Estimates, from a fitted model

For each compound: ML-estimated C11 [GPa]; ML-estimated volume per atom [Å³]; ML-estimated hardness [gigapascals]; ML-estimated polycrystalline bulk modulus [GPa]
Hf0.96Zr0.04 (#194) = 177 22.4 2.06 110
CdP = 105 21.5 2.93 66
LiCaH3 = 112 9.83 2.91 43.1
Sr3YCoO6 = 196 14.00 7.9 126
IrGa5Nb9 = 301 16.66 9.3 190
copper(I) fluoride (CuF) = 76 13.38 1.28 62
Fe0.83Ni0.17 = 198 11.88 2.20 145
Nb3Kr = 260 18.16 5.8 156
As3Sb7 = 104 27.5 1.03 42.3
F2 = 6.3 15.15 0.52 4.01
Fe2RbF7 = 89 14.55 2.50 46.4
Al2CoPr6 = 65 27.7 2.37 45.0
Cu1.53Ag0.27Se = 94 17.48 0.84 75
Os0.2Ru0.8 = 606 13.68 4.38 340
Y0.4Hf0.6O1.909 = 324 12.57 11.7 173
SrH2O2 = 87 11.96 2.54 31.8
Mo3Mg7 = 132 19.09 2.59 75
Fe0.76Ni0.24 = 163 12.09 1.97 130
VNa3F8 = 55 12.84 1.81 35.3
NdTi0.98Nb0.02O3 = 272 12.13 9.9 158
La1.76Sr0.24CuO4 = 248 13.40 6.9 134
Fe4Sr3O9 = 182 13.22 5.4 119
Nb0.93V0.07 = 242 17.82 1.57 171
ZnN2 = 103 12.82 5.9 80